A fitted model's guesses for real and hypothetical materials

[ML-r²SCAN with HSE06's shift] amorphous Sn29Se71 (remark: a learned potential made the glass; this method failed a lab check): estimated Tauc optical gap = 1.1 eV